Properties predicted by machine learning for materials that may not exist:

Crystal	Space group	Theory	Bulk modulus B_0 [GPa]
Cu3GeSi2O9	P2_1/m	ML-r2SCAN+U+rVV10	66
Sc2Hf2ZrGe3	Cmcm	ML-r2SCAN	114
BaRh2GaP	I4mm	ML-r2SCAN	74
Ge4PtCu3	P-4m2	ML-PBEsol	121
Li4In2O5	P2_1/c	ML-r2SCAN	103
K3Sb3Te4S2	P4_222	ML-r2SCAN+rVV10	22.4
ScZrZnGa3Ti10	P4mm	ML-PBEsol	116
C19H14IN	P-1	ML-r2SCAN+rVV10	10.9
Na2BaBeI6	Cmc2_1	ML-r2SCAN	13.1
Ti3Nb2Sn2Mo3As5	P-1	ML-r2SCAN	140
Li8Mg4Hg3ZnP8	P-4	ML-r2SCAN	58
NaMoSbO6	P-31c	ML-r2SCAN	61
TiHf2N3	P-3m1	ML-PBEsol	284
SrCrTeO6	P-31c	ML-r2SCAN	108
U2Ni3Cu6	Cmmm	ML-r2SCAN	140
Ti13Pt19O6	Pm-3m	ML-r2SCAN	230